Estimates from a network trained on simulations for possibly hypothetical materials.

With ML-DFT-r2SCAN, we obtain for Ba2AuScO6 in No. 225 a static dielectric constant of 23.
Calculations on AgCo3P2Se2 in No. 194 with ML-r²SCAN+rVV10 (remark: without LO-TO splitting) yield a highest phonon wavenumber at q = 0 (without LO–TO splitting) of 427 cm^-1.
Calculations on Fe3Co in Cmcm with ML-DFT-r2SCAN (remark: without LO-TO splitting) yield a highest phonon wavenumber at q = 0 (without LO–TO splitting) of 309 cm^-1.
With ML-DFT-r2SCAN, we obtain for Ba7Sr4Ca in No. 8 a ΔEf of 0.0 eV/atom.
With ML-r²SCAN with HSE06 band edges, we obtain for V(O) in Ho2Pt2O7 pyrochlore (under the most favorable growth conditions for the defect) (remark: further charges may be stable) a formation energy for EF in the middle of the band gap of 2.0 eV.
Calculations on Zn3MoO6 in No. 85 with ML-DFT-HSE06 yield an estimated band-gap energy of 3.2 eV.
With ML-r²SCAN+rVV10, we obtain for 1L BiOBr supported on AuAl2 (111) an ideal work of separation (unrelaxed) of 0.3 J m-2.
With ML-r²SCAN with HSE06 band edges, we obtain for a MgIr2/InP (001) Schottky junction (remark: this method failed a lab check) an electron Schottky barrier of 0.3 eV.
With ML-DFT-r2SCAN, we obtain for melt-quenched amorphous 53.8In2O3–34.9Ga2O3–11.3ZnO (mol%) (remark: a learned potential made the glass) a static k value of 14.
Calculations on neutral V(O) in C4H7O4N7 in No. 2 (O-rich conditions) with ML-r²SCANh yield a formation energy E_f of 1.3 eV.
Calculations on Mg2Bi2SeS4 in No. 164 with ML-HSE06+D3 yield a ΔEf of -0.9 eV/atom.
Calculations on P63/mmc Ti(0001) on I-4 ZnGa2Se4(100) with ML-r²SCAN+rVV10 with HSE06 band edges (remark: this method failed a lab check) yield an electron Schottky barrier of 1.1 eV.
With ML-DFT-r2SCAN, we obtain for a (010)-oriented ZnIn2SiN4 surface in No. 7 a surface energy γ of 1.6 J m-2.
Calculations on a RhSn/AlGaSb2 (001) Schottky junction with ML-DFT-r2SCAN yield an interfacial energy per unit area (γ_int) of 0.5 J m-2.
Calculations on C12H14N2O in P-1 with ML-DFT-r2SCAN yield a CBM effective mass of 5 m_e.
With ML-DFT-r2SCAN, we obtain for BaAlIO6 in No. 149 a high-frequency dielectric constant of 3.1.